ML-DFT (r2SCAN) gives orthorhombic intermetallic VFe14Zn in Cmmm, orthorhombic a shear modulus μ of 70 GPa.